MnNiAg2Au4 (R-3m, rhombohedral) / ML-r2SCAN meta-GGA / states at Fermi level 0.386 per eV per atom